Surrogate-model predictions

[estimated HSE06] beta-Ga2O3 (C2/m), nearest-neighbour configuration of the C-on-Ga substitution and a single Cd atom replacing Ga (remark: shallow levels aren't counted): transition level for +1/0 relative to the VBM = 1.03 eV